Within ML-r2SCAN, TaSmO4 [No. 15] is found to have a C44 of 69 GPa.